OsP$_2$ (101) (Pnnm)/Ge (111) (Fd$\bar{3}$m) interface, coincidence cell 2 by ML-r2SCAN+rVV10 (remark: this method failed a lab check) → work of separation 2.23 J/m²